Approximate values: calculated results with some random noise added.

In approximate r2SCAN, the single-vacancy formation energy associated with Ti migration by the vacancy mechanism in W (Im-3m, bcc, on W's site, paired with a vacancy of W) is 3.86 eV.
The short answer is that the approximate r2SCAN (VASP, unrelaxed) ΔΦBn for Si-site P at the junction of amorphous Ti₀.₆₂(Si,Ge)0.38 with Si₀.₅Ge₀.₅ (sample no. 1, layer 4, site no. 1, local environment: 2 Ge, 2 Si) is about -1.0 eV.
Evaluating the segregation energy from bulk In₀.₅Ga₀.₅As for interstitial Cu at the In₀.₅Ga₀.₅As/InP(001) interface (1.43·10¹⁴ at./cm²) with approximate r2SCAN gives -0.04 eV.
For reference, the approximate dielectric-dependent hybrid + spin-orbit coupling valence-band edge of CaTi₀.₅Ge₀.₅O₃ above that of BiAl₀.₇₅Sc₀.₂₅O₃ for a CaTi0.5Ge0.5O3/BiAl0.75Sc0.25O3 heterostructure, strained to BiAl0.75Sc0.25O3 (001) is -1.0 eV.
Approximate r2SCAN predicts the segregation energy from bulk Si for the Si₀.₅Ge₀.₅/Si(111) interface containing H interstitials (0.65·10¹⁴ at./cm²) (remark: the alloy is an ordered stand-in) to be about 0.02 eV.
In the case of Al on Zn's site next to In on Zn's site in wurtzite ZnO (P63mc), the pairing energy (positive = bound) for (Al_Zn-In_Zn)²⁺ formed from Al_Zn⁺ + In_Zn⁺ from approximate r2SCAN is -0.41 eV.
Density functional theory with approximate r2SCAN (Ansatz, grain ang: 14, mesh ang: 32, relaxed ang: 10) puts the segregation energy per defect for the Co Σ19(331) GB with interstitial F at site 1 at -1.95 eV.
The approximate r2SCAN+rVV10 with HSE06 band edges valence-band edge of MgPSe₃ above that of SiC for the MgPSe₃(0001)/6H SiC(0001)B interface is 1.61 eV.
This section concerns B interstitial migration in orthorhombic Si₂N₂O (Cmc2₁, triply positive), whose barrier to migration in the [0 0 1] direction in approximate r2SCAN is 1.18 eV.
